Machine-learning estimates for materials that may not exist (not calculations):

ML-r²SCAN with HSE06's shift predicts that amorphous antimony-boron-sulfur (52 at.% Sb, 19 at.% B and 29 at.% S) (remark: a learned potential made the glass; this method failed a lab check) has an estimated Tauc gap of 0.6 eV.
ML-r²SCAN with HSE06's shift predicts that amorphous germanium-silicon-sulfur (20 at.% Ge, 36 at.% Si and 44 at.% S) (remark: a learned potential made the glass; this method failed a lab check) has an estimated Tauc gap of 1.5 eV.